Surrogate-model predictions for possibly hypothetical materials.

ML-r2SCAN predicts that CaCdAs2O7 (P-1) has an effective mass of holes of 6 m_0.